Approximate values: calculated results with some random noise added.

When Li_Al-Y_Al in wurtzite aluminum nitride (remark: the host may rearrange around Li_Al–Y_Al(+1)) is treated with approximate HSE06, the metastable (1+/0) CTL below the CBM is about 4.06 eV.
Going by approximate HSE06, the metastable (1−/2−) CTL below the CBM for Ta_Hf-Zr_Hf in HfO2 (hafnium oxide) (Pca21) should be about 0.80 eV.
Our approximate HSE06 estimate of the metastable (1−/2−) CTL below the CBM for Li_Zn-Li_Zn in zinc-blende ZnSe is about 1.66 eV.
Evaluating the metastable (1−/2−) CTL below the CBM for O_i in o-hafnium oxide (Pca21) with approximate HSE06 gives 4.1 eV.
For W_Hf-H_i in ordered Hf0.5Zr0.5O2 (Pc, long-range-ordered alloy) (remark: some electrons of W_Hf–H_i(-3) may be the host's own), the approximate HSE06 metastable (3−/4−) CTL below the CBM is about 0.2 eV.
Property: metastable (1+/0) CTL below the CBM; system: Al_Si-V_N in sinoite (disilicon dinitride oxide) (remark: Al_Si–v_N can rearrange into a lower defect); approximate HSE06 value: 5.7 eV.
For Bi_Ge-P_Ge in germanium-I, the metastable (2+/1+) CTL below the CBM at the approximate HSE06 level of theory is 0.9 eV.
With the approximate HSE06 functional, the metastable (2+/1+) CTL below the CBM for Si_Y-H_i in cubic yttrium oxide (Ia-3) works out to about 1.71 eV.
Applied to N_O-Na_Zn in wurtzite zinc oxide (P63mc), approximate HSE06 gives the metastable (1+/0) CTL below the CBM as 1.17 eV.
For V_O in zircon-type hafnium silicate, we find the approximate HSE06 metastable (1−/2−) CTL below the CBM to be about 0.84 eV.
We report the approximate HSE06 metastable (3−/4−) CTL below the CBM for C_Al-Ga_Al in α-alumina (remark: C_Al–Ga_Al(-4) has rearranged away from the named sites; the host may rearrange around C_Al–Ga_Al(-4); C_Al–Ga_Al(-4) may not be converged) as about 2.26 eV.
Question: For N on O's site next to interstitial H in hexagonal La2O3 (P-3m1), what is the metastable (0/1−) CTL below the CBM in approximate HSE06? Answer: about 0.17 eV.
